Estimates, from a fitted model

For each compound: ML-estimated modulus of elasticity [gigapascals]; ML-estimated rigidity modulus [GPa]; ML-estimated bulk modulus [GPa]
Hg4Se3 | 36 13.1 40.0
Zr3Si | 170 63 115
Mn3Ag2Pb4Br16 | 24 9.0 23.4
Ba2CaRu4W | 74 27.6 75
TiC0.098B0.042N0.77 | 440 182 276
LaAl1.39Ni3.61 | 150 55 118
TiSb3 | 110 44.1 79
Ti2N2O | 240 90 197
Sr3V2WPb3O14 | 68 26.4 54
Lu0.4Ti0.6B4 | 420 180 216
Sc4NbPF4 | 140 54 95
Ag2S0.9Se0.1 | 28 10.6 60
Lu0.8Sc0.2MnSi | 170 68 112
ZrGa4Si2C4 | 230 95 146
Ti2.91Hf0.09AlCN | 320 134 189
PrNi4Cd | 130 48.6 123